Machine-learning estimates.

formula, symmetry, method, estimated direct gap Eg^dir [eV]
Sr3Gd2Ag3Ge8O25, C2/c, ML-HSE06, 1.98
Rb2Zn2Fe3As6O22, P2_1/m, ML-r2SCAN+U, 2.60
RbReO4, Pbcn, ML-HSE06, 5.77
KSb3O4Br2, Amm2, ML-r2SCAN, 2.55
Ag3AlF6, P2_1/c, ML-HSE06, 3.34
LiSr2ReO6, C2, ML-r2SCAN, 2.51
MgV(PO4)2, P21/m, ML-r2SCAN+U, 1.50
K2AgCuCl4, Imma, ML-r2SCAN+rVV10, 2.36
RbHgCl4, I4/mcm, ML-r2SCAN, 0.95
BeSc2HfSe6, R3, ML-HSE06, 2.05
FeRh2Ga2O6N, P6_3mc, ML-r2SCAN+U, 1.28
HfPo3O8, I-42m, ML-HSE06, 3.70
Ba5Sr2ZrBi3O5, Cmc21, ML-r2SCAN, 0.43
CsTlAg2I4, P4/mcc, ML-r2SCAN+rVV10, 2.49
Rb2SnF6, Fm-3m, ML-r2SCAN+rVV10, 6.67
Sc3ThV4O12, Pm, ML-r2SCAN, 0.53
ZrAlGaO5, Cmce, ML-r2SCAN, 4.49
Cs2Y4O4Te3, I4/mmm, ML-r2SCAN, 1.99
Cr(C3H6O)2(SCN)2, P-1, ML-HSE06, 2.56
Rb2UO2S2, C2/m, ML-HSE06, 2.69
GaCrCl6, R-3, ML-HSE06, 3.93
CrNbO4, P-1, ML-r2SCAN, 2.01
MgV2ZnO7, P-1, ML-HSE06, 4.25
C13H9ClNa2N4, P-1, ML-HSE06, 3.87